Estimates from a network trained on simulations:

copper carbide (Cu2C) (#225) by ML-HSE06 => total magnetic moment per atom 0.000 μB per atom
potassium lithium gallium oxide (K8Li31Ga8O32) (#1) by ML-r²SCAN => total magnetic moment per atom 0.008 μB per atom
double perovskite barium indium tantalate by ML-r²SCAN => total magnetic moment per atom 0.000 μB per atom
Rb2CS3 (C2/c) by ML-r2SCAN+rVV10 => total magnetic moment per atom 0.000 μB per atom